Surrogate-model predictions

At the ML-predicted HSE06 level, one Ge atom in place of a host Zn atom next to interstitial F in InGaZnO4 (space group P2/m) (an ordered alloy) shows a binding energy of the complex formed via Ge_Zn(+2) + F_i(0) → Ge_Zn–F_i(+2) of -0.02 eV.

At the ML-estimated HSE06 level, a single Zr atom replacing Ga next to substitutional Ga on the As site in In0.5Ga0.5As, with In and Ga in alternate (001) planes (the real alloy is mostly random) shows a pair binding energy for a Fermi level at the valence band's top of 0.26 eV.

According to ML-HSE06, the Mn_i-Na_i pair in silicon has a complex binding energy for total charge +1 of 0.26 eV.

According to surrogate HSE06, a single Ti atom replacing Y in the first coordination shell of a vacancy left by a missing O atom in bixbyite Y2O3 has a binding energy associated with Ti_Y(0) + v_O(+1) → Ti_Y–v_O(+1) of 0.49 eV.

According to surrogate HSE06, a Fe_i interstitial beside sulfur at an oxygen site in monoclinic HfO2 (space group P21/c) has a binding energy (positive if they attract) (S_O(0) + Fe_i(0) → S_O–Fe_i(0)) of 0.46 eV.

At the ML-estimated HSE06 level, B replacing an Al atom paired with substitutional Cd on the Al sublattice in alpha-Al2O3 (space group R-3c) shows a Fermi-level-dependent binding energy at the conduction band's bottom of -0.18 eV.

At the estimated HSE06 level, the Mo_B-Cl_i pair in hexagonal BN shows a charge-neutral pair binding energy of 2.59 eV.

According to ML-HSE06, Al on the Ga sublattice with Zn substituting for Ga as its nearest neighbour in zinc-blende GaP (space group F-43m) has a fixed-charge binding energy for Al_Ga(0) + Zn_Ga(-1) → Al_Ga–Zn_Ga(-1) of 0.01 eV.

According to ML-estimated HSE06, substitutional silicon on the phosphorus sublattice paired with interstitial carbon in zinc-blende InP has a binding energy (attraction positive) for Si_P(-1) + C_i(0) → Si_P–C_i(-1) of 0.56 eV.

At the estimated HSE06 level, Te at a site normally held by O and C occupying one Zr site side by side in monoclinic ZrO2 (space group P21/c) shows a binding energy (attraction positive) for C_Zr(0) + Te_O(0) → C_Zr–Te_O(0) of 2.67 eV.

At the ML-estimated HSE06 level, Ba occupying one Ga site adjacent to the Li_i defect in monoclinic Ga2O3 shows a binding energy (positive if they attract) (Ba_Ga(0) + Li_i(+1) → Ba_Ga–Li_i(+1)) of 0.42 eV.

At the ML-predicted HSE06 level, S substituting for Si and Mg on the C sublattice side by side in 3C-SiC (space group F-43m) shows a binding energy of the pair in charge state +2 of 2.08 eV.

At the ML-estimated HSE06 level, substitutional P on the O site and an interstitial F atom on neighbouring sites in wurtzite ZnO shows a fixed-charge binding energy for P_O(+1) + F_i(-1) → P_O–F_i(0) of 1.57 eV.

At the ML-estimated HSE06 level, the first-neighbour pair formed by the In vacancy and an interstitial Mn atom in bixbyite In2O3 (space group Ia-3) shows a binding energy of the pair in charge state -1 of 4.51 eV.

According to surrogate HSE06, a nearest-neighbor pair of interstitial lithium and nitrogen at a germanium site in diamond-cubic Ge (space group Fd-3m) has a defect-pair binding energy for N_Ge(-1) + Li_i(+1) → N_Ge–Li_i(0) of 0.98 eV.

According to ML-estimated HSE06, Al on the La site next to Ga substituting for La in hexagonal La2O3 has a binding energy for all-neutral constituents of 0.26 eV.

According to surrogate HSE06, the 1NN complex of La on the Zr sublattice with a single Mn interstitial in Hf0.5Zr0.5O2 in hafnia's polar orthorhombic form, with Hf and Zr in alternate (001) planes has a binding energy when E_F lies at the host's own trapped hole's level of 0.34 eV.

At the ML-estimated HSE06 level, the Ni_Ga substitutional defect and one H atom in an interstitial position on neighbouring sites in wurtzite GaN (space group P63mc) shows a binding energy for Ni_Ga(-1) + H_i(+1) → Ni_Ga–H_i(0) of 1.37 eV.

At the surrogate HSE06 level, a complex of a Ba_Si substitution and a Na interstitial in β-Si3N4 shows a binding energy for all-neutral constituents of 4.8 eV.

According to estimated HSE06, N substituting for O immediately neighbouring one Be atom in place of a host Si atom in hafnon, HfSiO4 has a binding energy for E_F pinned at the valence band's top of 3.67 eV.

According to surrogate HSE06, Ga on B's site next to Si on As's site in zinc-blende BAs has an equilibrium binding energy at the conduction band's bottom of -0.1 eV.

According to surrogate HSE06, Mn substituting for Ti paired with O replacing a Ti atom in anatase TiO2 has a binding energy (positive if they attract) (Fermi level at the conduction band's bottom) of 0.31 eV.

At the ML-HSE06 level, a vacancy of O next to interstitial Ni in tetragonal GeO2 shows a binding energy associated with v_O(0) + Ni_i(0) → v_O–Ni_i(0) of 1.26 eV.

According to surrogate HSE06, the N_Te substitutional defect directly beside Br substituting for Te in zinc-blende CdTe has a binding energy for E_F pinned at the conduction band's bottom of 0.38 eV.

At the ML-estimated HSE06 level, a Cu interstitial beside Re replacing a Ce atom in ceria (CeO2) shows a binding energy (positive if they attract) (Re_Ce(+3) + Cu_i(+2) → Re_Ce–Cu_i(+5)) of -0.16 eV.

According to estimated HSE06, the nearest-neighbour pair of the C-on-As substitution and substitutional Mg on the Ga site in ZB GaAs has a binding energy (positive if they attract) (C_As(-1) + Mg_Ga(-1) → C_As–Mg_Ga(-2)) of -0.15 eV.

At the ML-HSE06 level, a single Sn vacancy directly beside C substituting for O in alpha-SnO (space group P4/nmm) shows a binding energy (positive if they attract) (C_O(+4) + v_Sn(-2) + h⁺ → C_O–v_Sn(+3)) of 4.01 eV.